Neural-network predictions for possibly hypothetical materials.

Ge₂PdTb₃Zr₃ (P6̄2m)
functional: ML-r2SCAN meta-GGA
wavelength (dip in reflectance): 452 nm